Estimates for ideal, clean interfaces

With surrogate r²SCAN+rVV10, we obtain for cubic La(111)/CoAl(110) an interface separation energy of 2.91 J/m².
Calculations on TmTl(111)/B6As(01-12) with surrogate r²SCAN+rVV10 (remark: this method failed a lab check: work of separation) yield an interface separation energy of 2.53 J/m².
Calculations on Al(111)/HfW2(100) with surrogate r²SCAN+rVV10 yield an interface separation energy of 4.74 J/m².
Calculations on Ta3AlC2(0001)/NbTe2(20-1) with surrogate r²SCAN+rVV10 yield an interface separation energy of 1.94 J/m².
Calculations on CuTe(001)/TaRu(110) with surrogate r²SCAN+rVV10 yield an interface separation energy of 1.92 J/m².
Calculations on HfSi2(010)/Pb(100) with surrogate r²SCAN+rVV10 yield an interface separation energy of 2.06 J/m².
Calculations on Li2Se(110)/CuGaTe2(110) with surrogate r²SCAN+rVV10 yield an interface separation energy of 0.85 J/m².
Calculations on YSi(010)/Cu6Sn5(110) with surrogate r²SCAN+rVV10 yield an interface separation energy of 2.18 J/m².
Calculations on Pm-3m YbIn(110) on Pbcn W2C(010) with surrogate r²SCAN+rVV10 yield an interface separation energy of 3.31 J/m².
Calculations on TaRu(110)/Re(0001) with surrogate r²SCAN+rVV10 yield an interface separation energy of 5.35 J/m².
With surrogate r²SCAN+rVV10, we obtain for SiO2(001) [I-42d]/Sb2TeSe2(0001) an interface separation energy of 0.53 J/m².
Calculations on Cu2SnTe3(101)/Cu2CdGeS4(010) with surrogate r²SCAN+rVV10 (remark: this method failed a lab check: work of separation) yield an interface separation energy of 0.58 J/m².
Calculations on TiSi2(010) (C49 structure) with a Cd(0001) overlayer with surrogate r²SCAN+rVV10 (remark: this method has passed no lab check, and failed one on pairs that react) yield a work of interfacial separation per unit area of 1.46 J/m².
Calculations on Ti3AlC(111)/Ba5Nb4O15(0001) with surrogate r²SCAN+rVV10 (remark: this method failed a lab check: work of separation) yield an interface separation energy of 2.07 J/m².
Calculations on LiTl(110)/Co2FeAl(110) with surrogate r²SCAN+rVV10 yield an interface separation energy of 2.01 J/m².
Calculations on TiAl(101)/Hf(10-10) with surrogate r²SCAN+rVV10 yield an interface separation energy of 3.7 J/m².